* orthorhombic strontium magnesium oxide (Sr3MgO4) (Pmmm): ML-DFT-HSE06 high-frequency dielectric constant 3.40
* P41212 SiO2(100) on Pm-3m LaAlO3(110): ML-r2SCAN+rVV10 with HSE06 band edges valence band offset (SiO2 relative to LaAlO3) -1.44 eV
* orthorhombic Ga4SiC4 (Pnma): ML-r2SCAN+rVV10 bulk modulus B_0 171 GPa
* Cs2K2SeO5 (P21): ML-DFT-r2SCAN (remark: without LO-TO splitting) highest-frequency Γ mode without LO–TO splitting 771 1/cm
* Be dissolved in Cu at 800 K: ML-DFT-r2SCAN GB segregation free energy -0.40 eV
* monoclinic copper hafnium oxide (CuHf2O5) (P21), Cu self-interstitial: ML-r2SCAN with HSE06 band edges (remark: further charges may be stable) trap level E_t − E_v (+1/0) 2.76 eV
* ML PbI2 contacted by Ta2Se: ML-r2SCAN+rVV10 work of separation without relaxation 0.22 J m-2
* amorphous As9Te61Se30: ML-r2SCAN+rVV10 (remark: a learned potential made the glass) Young's modulus E 17.6 GPa
* orthorhombic thallium niobium oxide (Tl3NbO4) (Imm2): ML-DFT-r2SCAN static k value 16.3
* MgVIn4Ga4F30 (P-1): ML-DFT-HSE06 estimated energy gap 3.57 eV
* Fd-3m Si(110) on R-3m RbYS2(11-20): ML-r2SCAN+rVV10 with HSE06 band edges valence band offset (Si relative to RbYS2) 1.99 eV
* Au(001)/Mg2SiO4(100): ML-r2SCAN+rVV10 with HSE06 band edges n-type SBH 4.21 eV